Estimated by a model fitted to DFT

Within ML-estimated r2SCAN+rVV10, AlPO<sub>4</sub>(0001) [P3<sub>1</sub>21] covered by Cu(100) [Fm-3m] (remark: this method failed a lab check: work of separation) is found to have a work of separation W<sub>sep</sub> of 1.23 J m⁻². CoGa(110) [Pm-3m] covered by NbC(100) [Fm-3m] was studied in ML-estimated r2SCAN+rVV10, where its work of separation W<sub>sep</sub> equals 2.22 J m⁻². Ta<sub>2</sub>Ni(110) [I4/mcm] covered by Mg(0001) [P6<sub>3</sub>/mmc] was studied in ML-estimated r2SCAN+rVV10, where its work of separation W<sub>sep</sub> equals 2.82 J m⁻². Within ML-estimated r2SCAN+rVV10, Sm(0001) [P6<sub>3</sub>/mmc] covered by Cu<sub>2</sub>SnTe<sub>3</sub>(101) [Imm2] is found to have a work of separation W<sub>sep</sub> of 1.94 J m⁻². Within ML-estimated r2SCAN+rVV10, BaZrO<sub>3</sub>(110) [Pm-3m] covered by BiSe<sub>2</sub>(100) [C2/m] is found to have a work of separation W<sub>sep</sub> of 1.18 J m⁻². SrGa<sub>4</sub>O<sub>7</sub>(110) [C2/c] covered by Ti<sub>2</sub>O(01-11) [P-3m1] was studied in ML-estimated r2SCAN+rVV10 (remark: this method failed a lab check: work of separation), where its work of separation W<sub>sep</sub> equals 2.12 J m⁻². Within ML-estimated r2SCAN+rVV10, GaSe(0001) [P6<sub>3</sub>/mmc] covered by Ti<sub>3</sub>Al(0001) [P6<sub>3</sub>/mmc] (remark: this method failed a lab check: work of separation) is found to have a work of separation W<sub>sep</sub> of 1.22 J m⁻². Within ML-estimated r2SCAN+rVV10, MgPdF<sub>6</sub>(01-12) [R-3] covered by ScB<sub>2</sub>(0001) [P6/mmm] (remark: this method failed a lab check: work of separation) is found to have a work of separation W<sub>sep</sub> of 8.64 J m⁻². R-3m Sb2Te3(0001) on Fm-3m SrO(100) was studied in ML-estimated r2SCAN+rVV10, where its work of separation W<sub>sep</sub> equals 0.38 J m⁻². Within ML-estimated r2SCAN+rVV10, R-3m Ti5Al2C3(0001) on Fm-3m ZrB12(111) is found to have a work of separation W<sub>sep</sub> of 8.3 J m⁻². Within ML-estimated r2SCAN+rVV10, BaTiO<sub>3</sub>(100) [Amm2] covered by YZn(100) [Pm-3m] (remark: this method failed a lab check: work of separation) is found to have a work of separation W<sub>sep</sub> of 2.52 J m⁻². VFeSb(110) [F-43m] covered by V<sub>3</sub>B<sub>2</sub>(201) [P4/mbm] was studied in ML-estimated r2SCAN+rVV10 (remark: this method failed a lab check: work of separation), where its work of separation W<sub>sep</sub> equals 4.49 J m⁻². Within ML-estimated r2SCAN+rVV10, Pm-3n V3Ge(100) on Pm-3m RbAu(110) (remark: this method failed a lab check: work of separation) is found to have a work of separation W<sub>sep</sub> of 1.32 J m⁻². GdTaO<sub>4</sub>(001) [P2/c] covered by SrAg<sub>5</sub>(11-21) [P6/mmm] was studied in ML-estimated r2SCAN+rVV10 (remark: this method failed a lab check: work of separation), where its work of separation W<sub>sep</sub> equals 1.07 J m⁻². F-43m ZnSe(110) on P213 RuSi(100) was studied in ML-estimated r2SCAN+rVV10, where its work of separation W<sub>sep</sub> equals 1.13 J m⁻². BaMoO<sub>4</sub>(001) [I4<sub>1</sub>/a] covered by SrTiO<sub>3</sub>(110) [Pm-3m] was studied in ML-estimated r2SCAN+rVV10, where its work of separation W<sub>sep</sub> equals 0.88 J m⁻². Within ML-estimated r2SCAN+rVV10, InSe(0001) [P6<sub>3</sub>/mmc] covered by NaYS<sub>2</sub>(10-11) [R-3m] is found to have a work of separation W<sub>sep</sub> of 0.23 J m⁻². Within ML-estimated r2SCAN+rVV10, Pm-3m BaNbO3(100) on Pm-3m NdCd(100) is found to have a work of separation W<sub>sep</sub> of 2.19 J m⁻². KI(110) [Fm-3m] covered by Nb<sub>2</sub>C(100) [Pnma] was studied in ML-estimated r2SCAN+rVV10 (remark: this method failed a lab check: work of separation), where its work of separation W<sub>sep</sub> equals 0.87 J m⁻². AlTaO<sub>4</sub>(010) [Pbcn] covered by IrO<sub>2</sub>(100) [P4<sub>2</sub>/mnm] was studied in ML-estimated r2SCAN+rVV10 (remark: this method failed a lab check: work of separation), where its work of separation W<sub>sep</sub> equals 1.51 J m⁻². P-3m1 SiTe2(0001) on I4/mmm NbPd3(112) was studied in ML-estimated r2SCAN+rVV10, where its work of separation W<sub>sep</sub> equals 1.95 J m⁻². P4/nmm SnO(001) on Pnnm InS(100) was studied in ML-estimated r2SCAN+rVV10, where its work of separation W<sub>sep</sub> equals 0.25 J m⁻². Dy(0001) [P6<sub>3</sub>/mmc] covered by NbRh<sub>3</sub>(111) [Pm-3m] was studied in ML-estimated r2SCAN+rVV10, where its work of separation W<sub>sep</sub> equals 3.89 J m⁻². La<sub>2</sub>Hf<sub>2</sub>O<sub>7</sub>(110) [Fd-3m] covered by BaF<sub>2</sub>(110) [Fm-3m] was studied in ML-estimated r2SCAN+rVV10, where its work of separation W<sub>sep</sub> equals 0.69 J m⁻².